- tellurium(II) oxide (space group P-62m, hexagonal), (20-21) surface: ML-RPBE RPBE-calculated hydrogen adsorption energy ΔE_H* -0.2 eV
- Ba2InPaO6 (space group R-3), (3-1-24) surface: an ML model of the study of adsorption in HSE06+D4 (starting from r2SCAN's structures) H adsorption energy (HSE06+D4) -0.6 eV
- Au11Ce3Ga2In3Si (space group C2/m, monoclinic), (001) surface: ML-RPBE RPBE-calculated nitrogen adsorption energy ΔE_N* 0.3 eV
- BaO12Ru6 (space group P4/n, tetragonal), (100) surface: ML-RPBE OH adsorption energy (RPBE) 0.0 eV
- Ag4Mg5 (space group P6_3/mcm, hexagonal), (11-22) surface: ML-RPBE RPBE-calculated nitrogen adsorption energy ΔE_N* 0.2 eV
- In3Rh2 (space group I4/mmm, tetragonal), (001) surface: ML-RPBE RPBE-calculated hydrogen adsorption energy ΔE_H* 0.1 eV
- Ag2Cs2Te4Th (space group C222, orthorhombic), (111) surface: an ML model of the study of adsorption in HSE06+D4 (starting from r2SCAN's structures) CO adsorption energy (HSE06+D4) -0.6 eV
- GaLaRh (space group Pnma, orthorhombic), (301) surface: ML-r2SCAN DFT-r2SCAN adsorption energy of atomic hydrogen -0.6 eV
- AlBiMg (space group F-43m, cubic), (110) surface: ML-RPBE CO adsorption energy (RPBE) -0.4 eV
- Al6GeSn2 (space group P4/mnc, tetragonal), (001) surface: ML-RPBE COOH adsorption energy (RPBE) -0.2 eV
- Fe6GaGe (space group P-6m2, hexagonal), (0001) surface: an ML model of the study of adsorption in HSE06+D4 (starting from r2SCAN's structures) NH3 adsorption energy (HSE06+D4) -1.0 eV
- Au2NiPdTi2Zn2 (space group F-43m, cubic), (210) surface: ML-r2SCAN DFT-r2SCAN adsorption energy of atomic hydrogen -0.6 eV
- Pd8Zr33N30 (space group P-1), (001) surface: ML-RPBE RPBE-calculated oxygen adsorption energy ΔE_O* 1.1 eV
- PbPd6Te2 (space group I4mm, tetragonal), (100) surface: ML-BEEF-vdW, on RPBE's structures energy of adsorption E_ad of hydrogen at the BEEF-vdW level 0.0 eV
- CdCu2Al (space group Fm-3m), (110) surface: ML-RPBE CO adsorption energy (RPBE) -0.4 eV
- Ni2Te3 (space group R-3m, rhombohedral), (0001) surface: an ML model of the study of adsorption in HSE06+D4 (starting from r2SCAN's structures) H adsorption energy (HSE06+D4) 0.6 eV
- CuGe2Ta2 (space group C2/m, monoclinic), (001) surface: an ML model of the study of adsorption in HSE06+D4 (starting from r2SCAN's structures) H adsorption energy (HSE06+D4) -0.6 eV
- AsGe4Hf4Sb3 (space group P4mm, tetragonal), (001) surface: ML-RPBE RPBE-calculated hydrogen adsorption energy ΔE_H* 0.0 eV
- GeSc3 (space group Pm-3m, cubic), (111) surface: ML-r2SCAN DFT-r2SCAN adsorption energy of atomic sulfur -3.9 eV
- SiTaO4 (space group Cmmm), (010) surface: ML-RPBE RPBE-calculated carbon adsorption energy ΔE_C* 4.5 eV
- MgNi14Ta (space group P4/mmm, tetragonal), (100) surface: ML-r2SCAN DFT-r2SCAN adsorption energy of atomic hydrogen -0.9 eV
- Hf3In3O36Ru3Tm2V6 (space group P-1, triclinic), (01-1) surface: ML-RPBE RPBE-calculated hydrogen adsorption energy ΔE_H* -1.4 eV
- Rh4Sc3V (space group Pm-3m, cubic), (100) surface: ML-RPBE RPBE-calculated hydrogen adsorption energy ΔE_H* -0.6 eV
- Ba7Nb4WO20 (space group P3m1), (01-11) surface: an ML model of the study of adsorption in HSE06 (starting from r2SCAN's structures) adsorption energy E_ads of CO calculated with the HSE06 hybrid functional -0.5 eV
- GeYZn (space group P6_3/mmc, hexagonal), (10-12) surface: ML-RPBE CO adsorption energy (RPBE) -1.1 eV
- PdZr (space group Pm-3m, cubic), (211) surface: an ML model of the study of adsorption in HSE06 (starting from r2SCAN's structures) N adsorption energy (HSE06) -2.5 eV
- Bi2Ge (space group I4/mmm, tetragonal), (001) surface: ML-RPBE COOH adsorption energy (RPBE) 0.4 eV
- potassium tin trichloride (space group P2_12_12_1, orthorhombic), (011) surface: an ML model of the study of adsorption in HSE06+D4 (starting from r2SCAN+rVV10's structures) CO adsorption energy (HSE06+D4) -0.2 eV
- S5Y6Zn (space group C2/m, monoclinic), (100) surface: ML-RPBE RPBE-calculated hydrogen adsorption energy ΔE_H* -0.2 eV
- CuSr2Te3 (space group I-42m), (103) surface: an ML model of the study of adsorption in HSE06+D4 (starting from r2SCAN's structures) H adsorption energy (HSE06+D4) -0.1 eV
- Ca4GeIn (space group C2/c, monoclinic), (111) surface: ML-BEEF-vdW, on RPBE's structures BEEF-vdW-computed energy of adsorption for CO -1.1 eV
- In2MoRu6V10 (space group P4/mmm, tetragonal), (112) surface: ML-RPBE RPBE-calculated hydrogen adsorption energy ΔE_H* -0.8 eV